{"formula": "Cu36Zr21Ta14P29 glass", "xc": "ML-r2SCAN", "remark": "a learned potential made the glass", "formation energy per atom [eV/atom]": -0.55}
{"formula": "45Ta2O5·27.9ZrO2·10.1Al2O3·17.1HfO2 glass", "xc": "ML-r2SCAN+rVV10", "remark": "a learned potential made the glass", "formation energy per atom [eV/atom]": -3.22}